Estimated by a model fitted to DFT

According to surrogate r2SCAN+rVV10, I41/amd Mo2N(001) on Cmcm CaTi2O4(010) has a work of separation per unit area of 2.3 J m-2.